| compound | symmetry | case | functional | remark | result |
|---|---|---|---|---|---|
| ZrO2–Sb3Fe interface | - | - | ML-DFT (r2SCAN) | a learned potential made the glass | work of separation with slabs frozen at the interface geometry 0.3 J m-2 |
| amorphous 91.3SiO2·8.7Ta2O5 | - | - | ML-hybrid DFT (HSE06) | a learned potential made the glass | predicted energy gap including band tails 5.6 eV |
| tetragonal Mg4Au3Zn intermetallic | No. 139 | (112) surface plane | ML-BEEF-vdW, on RPBE's structures | - | BEEF-vdW chlorine adsorption energy E_ads -1.7 eV |
| orthorhombic Ta6W5Pd intermetallic | No. 71 | (112) surface plane | ML-DFT (r2SCAN) | - | r2SCAN Ead(CO) -2.7 eV |